Estimates, from a fitted model

For each compound: ML-estimated electron effective mass [m₀]; ML-estimated Young modulus [GPa]; ML-estimated bulk modulus [GPa]; ML-estimated formation enthalpy [eV/atom]
In₃Te₃As | 0.08 39 31.4 -0.40
CoZn₂Yb₄Se₉ | 4.0 65 60 -1.43
HgS₀.₈Te₀.₂ | 0.068 40 56 -0.21
Hf0.2Li0.8ZnN | 0.26 200 123 -0.66
K3EuBr6 | 7.9 18 14.9 -2.03
Eu₂Cs₃Br₇ | 0.38 19 15.5 -2.23
La₂Li₀.₅₅Cu₀.₄₅O₄ | 2.5 160 121 -3.13
Cd₃N₂ | 0.048 110 112 0.25
Tl₂Se₃ | 0.27 24 22.2 -0.23
InKSi₂O₆ | 0.49 130 86 -2.74
NiGaInO₄ | 0.27 180 186 -1.87
InAlPbO4 | 0.80 110 98 -2.21
Mg₁.₈Zn₀.₂Si | 0.38 110 56 -0.22
Ce₀.₅Pt₀.₅Se₂ | 1.2 65 55 -1.03
CsRbCl2 | 0.46 22 17.1 -2.27
Pb₀.₇₉Sn₀.₂₁Se | 0.048 67 52 -0.48
PdLi₂Br₄ | 0.9 23 17.4 -1.26
Zn₃Y₂BaTe₇ | 0.43 51 35.2 -1.17
GaCa₃As₃ | 0.37 75 51 -1.10
Sn₀.₆₆₅Ge₀.₂₈₅Se | 0.25 41 34.7 -0.42
MoN₂ (No. 166) | 0.9 370 283 -0.22
Cu₀.₄₂As₁.₉₇Sb₀.₀₃S₃ | 1.0 36 24.5 -0.19
In₅CsS₈ | 0.24 53 44.8 -0.89
Ni₆Ga₄O₁₅ | 1.6 170 186 -1.55